KTa0.5Sb0.5O3/BaZr0.75Ti0.25O3 on SrZrO3(001) by an ML model of a dielectric-dependent hybrid + spin-orbit coupling (remark: this method failed a lab check) → valence band lineup (KTa0.5Sb0.5O3 measured from BaZr0.75Ti0.25O3) -0.1 eV
K2PdCl4(111) on top of LaRhO3(100) by ML-r2SCAN+rVV10 with HSE06 band edges → valence band lineup (K2PdCl4 measured from LaRhO3) -1.6 eV
Sn3CdCrTe2I [P-1] by ML-r2SCAN+rVV10 → electron effective mass m* 0.7 mₑ
Sb4GeTe7 [P-3m1], antimony vacancy, in the growth that favours it most by ML-r2SCAN+rVV10 with HSE06 band edges (remark: further charges may be stable) → formation energy with the Fermi level at midgap -0.5 eV
In0.5Ga0.5As0.9375Sb0.0625/In0.25Ga0.75As0.75Sb0.25, pseudomorphic on InP(001) by ML-HSE06 + spin-orbit coupling (remark: this method failed a lab check) → conduction band lineup (In0.25Ga0.75As0.75Sb0.25 measured from In0.5Ga0.5As0.9375Sb0.0625) 0.2 eV
TiIr3(100)/Ca4As2O(001) by ML-r2SCAN+rVV10 (remark: this method failed a lab check) → W_sep 2.0 J/m²
NiSc2O4 [P4/ncc] by ML-HSE06 → predicted band gap 4.2 eV
cubic NbN(100)/Mg3Nb6O11(10-10), lattice match 2 by ML-r2SCAN+rVV10 with HSE06 band edges (remark: this method failed a lab check) → φBn 0.6 eV
GaCd2AgS4 [I-42m], substitutional germanium impurity at the cadmium site, in the growth that favours it most by ML-r2SCAN with HSE06 band edges (remark: further charges may be stable) → formation energy with the Fermi level at midgap 0.9 eV
monolayer PtSe2 supported on Au(110) by ML-r2SCAN+rVV10 → unrelaxed separation energy per unit area 1.0 J/m²
Mo3P on top of InP(100) by ML-r2SCAN → interfacial energy 0.8 J/m²
Al2Se5 [C2/m], Se vacancy by ML-r2SCAN+rVV10 with HSE06 band edges (remark: further charges may be stable) → (0/-) charge transition level above the VBM 1.3 eV